# Predictions of a model fitted to DFT for possibly hypothetical materials

C2H6O6P2Pu [P21/c] / ML-r²SCAN+rVV10 / shear modulus G: 21 GPa
KVAs2S7 [P21/c] / ML-r²SCAN / shear modulus G: 9 GPa
ThSi2 (thorium silicide) [P6_3/mmc] / ML-r²SCAN / shear modulus G: 40 GPa
Hf5TiC6 (hafnium titanium carbide) [P-3m1] / ML-r²SCAN / shear modulus G: 189 GPa